Neural-network predictions for materials that may not exist (not first-principles results)

compound  symmetry  method  remark  predicted direct band gap deformation potential ∂E$_{g}$,dir/∂ln V [eV]
AgAl$_{5}$S$_{8}$  P$\bar{4}$2m  ML-r2SCAN+rVV10  -  0.29
Lu$_{2}$As$_{3}$RhO$_{9}$  P$\bar{1}$  ML-DFT (r2SCAN)  -  -0.37
lanthanum zirconate  C2/m  ML-DFT (r2SCAN)  -  -1.89
Ra$_{2}$NiFe$_{10}$Sn$_{2}$O$_{22}$  P$\bar{3}$m1  ML-r2SCAN+U  -  1.52
Mg$_{2}$MnWN$_{4}$  Pmn2$_{1}$  ML-DFT (r2SCAN)  -  0.80
Ba6Ta8As2O27  P-43m  ML-r2SCAN+U  -  1.11
Sr$_{2}$TeSe  R$\bar{3}$m  ML-r2SCAN+rVV10  -  1.95
K$_{2}$CaCl$_{4}$  Pnma  ML-r2SCAN+rVV10  -  -2.47
Li$_{4}$HfTiO$_{6}$  C2  ML-DFT (r2SCAN)  -  0.11
Te$_{19}$H$_{24}$Br$_{4}$O$_{2}$  P1  ML-r2SCAN+rVV10  -  1.17
CoAlV4O12  C2  ML-r2SCAN+U  -  0.40
Engel's salt (KMgH$_{9}$C$_{2}$O$_{10}$)  -  ML-r2SCAN+U  -  -4.90
AgMg$_{2}$BiO$_{4}$  I$\bar{4}$2m  ML-DFT (r2SCAN)  -  0.88
Mg$_{2}$MoO$_{4}$(SO$_{3}$)  P2$_{1}$  ML-DFT (r2SCAN)  -  -0.58
Pr$_{2}$ZrS$_{5}$  Pnma  ML-DFT (r2SCAN)  4f levels left out  1.06
Rh2CdPdS4  Pc  ML-DFT (r2SCAN)  -  -0.82